These calculated values have been blurred a little, so none is exact

Crystal; Symmetry; Case; Method; Reaction energy gain for Al_Hf(-1) + Cu_i(+1) → Al_Hf–Cu_i(0) [eV]
monoclinic HfO2; P21/c; complex of aluminum on the hafnium site and a copper atom at an interstitial site; approximate HSE06; 1.34